Learned estimates of DFT results for materials that may not exist (not calculations).

With ML-r2SCAN+rVV10 and r2SCAN, we obtain for Sr3Se2O (space group P-3m1) a mean longitudinal polar phonon of 32.1 meV.

With ML-r2SCAN, we obtain for intermetallic Y2ZnBi4 (space group P-4m2) an absorption of a small sphere in water (400 to 700 nm) of 11.7 μm²/μm³.

Calculations on intermetallic BaZnAuGa (space group P4/nmm) with ML-r2SCAN yield a density of 7.65 g/cm³.

With ML-r2SCAN+rVV10, we obtain for Hg2Ca2P2S (space group I4/mmm) an elastic constant (C12) of 34 GPa.